ML estimates (not calculations)

## Fm-3m PbS(110) on P63/m Ca5P3O12F(11-20)
ML-r2SCAN+rVV10 with HSE06 band edges results
valence band offset (PbS relative to Ca<sub>5</sub>P<sub>3</sub>O<sub>12</sub>F): 3.33 eV